Within ML-r2SCAN+rVV10, K2FeGeTe4 (I-42m, tetragonal) (remark: without LO-TO splitting) is found to have a top optical phonon of 230 cm-1.

platinum(II) sulfate (P4_2/m, tetragonal) was studied in ML-r2SCAN (remark: without LO-TO splitting), where its top optical phonon equals 1136 cm-1.

Zn6Cd9Hg5O20 (P1, triclinic) was studied in ML-r2SCAN+rVV10 (remark: without LO-TO splitting), where its top optical phonon equals 597 cm-1.

ZnAlAsTe (R3m, rhombohedral) was studied in ML-HSEsol (remark: without LO-TO splitting), where its top optical phonon equals 359 cm-1.